Approximate values from a learned model (not calculations)

| crystal | symmetry | functional | electronic part of the relative permittivity (εel) |
|---|---|---|---|
| Dy3NiAlS7 | P63 | ML-r²SCAN and r²SCAN+rVV10 | 6.66 |
| Ca2HfH8 | Imm2 | ML-HSE06 | 4.74 |